Estimates, from a fitted model

# ML-estimated band gap [eV]; ML-estimated modulus of compression [GPa]
Si0.046Ge0.945N0.0002Sn0.0088 = 0.70, 73
CuTi1.5Sn0.5S4 = 0.37, 73
In0.7Al0.3CuGeSe4 = 1.54, 42.5
Sr0.2Eu0.8Al2Se4 = 2.72, 37.2
HgBrCl0.85In0.15 = 2.91, 16.1
SrLa2PtO5 = 2.83, 132
YbTl3B2S6 = 1.99, 33.4
Sr3N2 (space group Ia-3) = 1.02, 61